Predictions of a model fitted to DFT for possibly hypothetical materials

With ML-r²SCAN, we obtain for CsGaTeS (space group C2/c) a hole mass of 1.1 m_e.
Calculations on PtSiSb (space group P2$_{1}$/c) with ML-r²SCAN yield a hole mass of 0.22 m_e.
With ML-r2SCAN+U, we obtain for SnRb$_{2}$F$_{6}$ (space group P$\bar{3}$1m) a hole mass of 21 m_e.
Calculations on C$_{8}$H$_{8}$HgN$_{4}$O$_{2}$ (space group Fdd2) with ML-r2SCAN+rVV10 yield a hole mass of 5 m_e.
Calculations on BaLu2Te4 (space group Pnma) with ML-r²SCAN yield a hole mass of 0.5 m_e.
With ML-r2SCAN+U+rVV10, we obtain for LiTlMnBr$_{6}$ (space group P312) a hole mass of 1.6 m_e.
With ML-r2SCAN+rVV10, we obtain for C$_{6}$ON$_{4}$ (space group P2$_{1}$/c) a hole mass of 8 m_e.
With ML-r2SCAN+rVV10, we obtain for C$_{11}$H$_{13}$NO$_{3}$ (space group P2$_{1}$) a hole mass of 10 m_e.
Calculations on C$_{8}$H$_{6}$N$_{2}$O$_{5}$Nb (space group P$\bar{1}$) with ML-r2SCAN+rVV10 yield a hole mass of 9 m_e.
With ML-r2SCAN+rVV10, without spin-orbit coupling, averaged at 300 K, over all directions, we obtain for Cd$_{2}$MgS$_{3}$ (space group Cmc2$_{1}$) a mean hole mass of 1.5 mₑ.
Calculations on aeschynite-type YCrWO$_{6}$ with ML-r2SCAN+U yield a hole mass of 9 m_e.
With ML-r2SCAN+rVV10, we obtain for Be$_{3}$SbAs$_{5}$Pb$_{9}$S$_{18}$ (space group P2$_{1}$/c) a hole mass of 1.1 m_e.
With ML-r²SCAN, we obtain for Ba$_{2}$SrIn$_{3}$ClO$_{7}$ (space group Cc) a hole mass of 2.1 m_e.
Calculations on C$_{11}$H$_{12}$Cl$_{2}$N$_{2}$Pd (space group P$\bar{1}$) with ML-r2SCAN+rVV10 yield a hole mass of 13 m_e.
Calculations on Sr$_{2}$SiS$_{4}$ (space group Pnma) with ML-r2SCAN+rVV10 yield a hole mass of 1.7 m_e.
Calculations on Na$_{2}$SrPbO$_{4}$ (space group I$\bar{4}$2m) with ML-r²SCAN yield a hole mass of 4 m_e.
With ML-r2SCAN+U, we obtain for Ag$_{2}$ZnF$_{4}$ (space group Pbca) a hole mass of 8 m_e.
Calculations on Li$_{2}$PdO$_{3}$ (space group C2/m) with ML-r²SCAN yield a hole mass of 3.0 m_e.
With ML-r²SCAN, we obtain for Ac$_{2}$Si$_{3}$O$_{9}$ (space group P6$_{3}$/m) a hole mass of 2.7 m_e.
Calculations on cobaltous phosphate (space group C2) with ML-r2SCAN+U yield a hole mass of 9 m_e.
Calculations on LiCd2AgCl6 (space group Cm) with ML-r2SCAN+rVV10 yield a hole mass of 3.1 m_e.
With ML-r2SCAN+rVV10, we obtain for BaSnN$_{2}$ (space group I$\bar{4}$2d) a hole mass of 1.1 m_e.
With ML-r2SCAN+rVV10, we obtain for K2CuInCl6 (space group Fm-3m) a hole mass of 1.0 m_e.
Calculations on KMgMnCl$_{6}$ (space group C2/c) with ML-r2SCAN+U+rVV10 yield a hole mass of 9 m_e.